Compound  Space group  Method  Shear modulus μ [GPa]
Ba3Al2CuAs7  Fmm2  ML-r²SCAN+rVV10  27.6